Estimated by a model fitted to DFT

Crystal, Functional, Remark, Ideal work of separation (W_sep) [J/m²]
P63/mmc MoTe2(0001) on C2/m ZnV2O6(001), ML-estimated r2SCAN+rVV10, -, 0.23
NaCl(110) (Fm-3m) with a Ti3Se4(10-10) (P63/m) overlayer, ML-estimated r2SCAN+rVV10, this method failed a lab check: work of separation, 0.62
PtTe2(0001) (P-3m1) with an YH2(110) (Fm-3m) overlayer, ML-estimated r2SCAN+rVV10, -, 1.29
NiAl(110) (Pm-3m) with a TaN(10-10) (P-62m) overlayer, ML-estimated r2SCAN+rVV10, -, 3.21
Cs2HgO2(101) (I4/mmm) with a TaNi3(010) (Pmmn) overlayer, ML-estimated r2SCAN+rVV10, this method failed a lab check: work of separation, 1.27
ThP(100) (Fm-3m) with a ScPt3(100) (Pm-3m) overlayer, ML-estimated r2SCAN+rVV10, -, 3.37
WSi2(101) (I4/mmm) with a ScSb(100) (Fm-3m) overlayer, ML-estimated r2SCAN+rVV10, -, 1.51
P63/mmc PdTe(0001) on R-3 La4Ti3O12(0001), ML-estimated r2SCAN+rVV10, this method failed a lab check: work of separation, 0.79
NiSb(0001) (P63/mmc) with a Pd20Te7(11-20) (R-3) overlayer, ML-estimated r2SCAN+rVV10, -, 2.96
Bi2Te3(0001) (R-3m) with an YI3(0001) (R-3) overlayer, ML-estimated r2SCAN+rVV10, -, 0.22
P6/mmm ZrB2(10-11) on P6322 Ni3N(10-11), ML-estimated r2SCAN+rVV10, -, 4.19
CdCN2(01-12) (R-3m) with a Cu2ZnGeS4(001) (I-42m) overlayer, ML-estimated r2SCAN+rVV10, -, 0.58